Estimated by a model fitted to DFT

## P6<sub>3</sub>/mmc CuS(0001) on top of R-3m Bi<sub>2</sub>GeTe<sub>4</sub>(0001)
estimated r2SCAN+rVV10 results
remark: this method failed a lab check: work of separation
work of separation (WoS): 0.59 J m-2